Properties predicted by machine learning for possibly hypothetical materials

Task: estimate the ML-r²SCAN+rVV10 result for Bi₄HgSe₇ (C2/m, #12).
Answer: speed of longitudinal sound waves 2.77 km s⁻¹